Rough figures, taken from calculations and perturbed at random

C on O's site next to N on O's site in Hf0.5Zr0.5O2 in hafnia's polar orthorhombic form, with Hf and Zr in alternate (001) planes was studied in approximate HSE06 (remark: the host may rearrange around C_O–N_O(+7); C_O–N_O(+7) may not be converged; C_O–N_O(+5) may not be converged; a level of C_O–N_O may be missing), where its transition level above valence band (+7/+5) equals 0.33 eV.

Mg on Hf's site next to W on Hf's site in monoclinic HfO2 was studied in approximate HSE06, where its transition level above valence band (-1/-2) equals 3.92 eV.

The nearest-neighbour configuration of Hf at a site normally held by Ga and the S-on-O substitution in β-Ga2O3 was studied in approximate HSE06, where its transition level above valence band (+3/+1) equals 0.84 eV.

Within approximate HSE06, an empty O lattice site next to one Ge atom in place of a host Al atom in sapphire (Al2O3) (remark: Ge_Al–v_O can rearrange into a lower defect) is found to have a ε(+1/0) − E_V of 5.43 eV.

Within approximate HSE06, In replacing a Ga atom paired with a H_i interstitial in wurtzite GaN is found to have a ε(+1/-1) above the valence band maximum of 2.94 eV.

Within approximate HSE06, Sc on Al's site next to a vacancy of Al in wurtzite AlN (space group P63mc) (remark: Sc_Al–v_Al can rearrange into a lower defect) is found to have a ε(+1/0) above the valence band maximum of 0.85 eV.

A complex of O replacing a C atom and a P_Si substitution in 4H-SiC was studied in approximate HSE06, where its +2/+1 level relative to the VBM equals 1.2 eV.

Within approximate HSE06, one Ge atom in place of a host Si atom in the first coordination shell of F on the O sublattice in low quartz (SiO2) is found to have a transition level above valence band (0/-1) of 4.27 eV.

The nearest-neighbour pair of a vacancy on the Zr sublattice and Nb at a site normally held by Zr in monoclinic ZrO2 (space group P21/c) was studied in approximate HSE06, where its transition level for -3/-4 relative to the VBM equals 4.75 eV.